Estimates, from a fitted model

For each compound: ML-estimated lattice component of the thermal conductivity [W/(m K)]; ML-estimated bulk modulus [GPa]; ML-estimated melting temperature [K]; ML-estimated enthalpy of formation [eV per atom]; ML-estimated linear thermal expansion coefficient [10⁻⁶/K]
NiHfSb, 4.4, 131, 1785, -0.67, 10.9
Tb0.0546Ce0.8554Fe4Sb11.97 [Im-3], 1.4, 89, 1212, -0.23, 12.7
SnPdLu, 3.5, 108, 1738, -0.93, 13.2
GdEu3Sr6Sb7, 1.0, 37.0, 1705, -1.24, 15.5
EuMnS2, 2.4, 52, 1710, -1.73, 14.0
Ca0.98Os0.2Fe3.8Bi12.08, 0.9, 61, 781, -0.01, 17.5
Nb0.85Ni0.6SbRh0.4, 3.3, 140, 1514, -0.44, 9.8
IrTeAs, 14, 159, 1754, -0.55, 7.3
Cu0.76Ag0.24InTe2, 2.2, 40.3, 1012, -0.32, 8.7
Sn2Ba5P6, 1.4, 41.6, 1428, -1.01, 12.3
GeMnCu2O4, 3.0, 109, 1291, -1.45, 7.0
Eu0.96Fe3.88Ni0.12Sb11.94 [Im-3], 1.6, 87, 1148, -0.21, 13.6
LuNi0.97Co0.03Sb, 5.2, 107, 1756, -0.91, 11.3
Yb0.94Fe2Pr2Sb12.07, 1.1, 65, 1236, -0.50, 14.9
Li0.14Na0.06CdP2, 2.4, 54, 1043, -0.25, 10.0
Ni0.96Co0.04Br2, 2.8, 20.1, 924, -0.72, 23.1
Ca0.276Mg0.644Os4F12.04 [Im-3], 3.9, 65, 963, -1.81, 12.8
Yb0.94Fe4Sb9.0525Te3.0175, 1.0, 72, 1162, -0.27, 13.6
La0.89Fe3.8Os0.2Sb12.02, 1.4, 92, 1223, -0.22, 12.8
CoAs6Pt, 8, 134, 1238, -0.32, 9.0
Pr0.9Fe4Ga0.02Sb11.98, 1.3, 90, 1199, -0.21, 13.2
InSiS3, 2.9, 36.0, 1085, -0.77, 11.8
Pb2GaIn, 1.0, 37.7, 396, 0.01, 20.3
Ta5Mo3, 40, 219, 2871, -0.16, 6.7